Machine-learning estimates, not calculations

film of antifluorite Rh2P(100) on B1 CdO(100) by ML-predicted r²SCAN+rVV10 (remark: this method failed a lab check: work of separation) -> work of separation 1.88 J/m²
film of orthorhombic Sr3Sn2O7(100) on trigonal SrMg2Sb2(0001) by ML-predicted r²SCAN+rVV10 -> work of separation 1.23 J/m²